ML-DFT-r2SCAN gives Co₂Sn₆Te₆Mo₃Rh₄ (C2/m, no. 12) an E_form of -0.25 eV per atom.